Q: What does ML-DFT (r2SCAN) give for monoclinic Sc12Ga4Si3C6Se3 (P2_1/m, #11)?
A: The predicted Eg is 0.0 eV.

Q: What does ML-r²SCAN+rVV10 give for orthorhombic CuGaS2 (Pmmm, #47)?
A: The predicted Eg is 0.1 eV.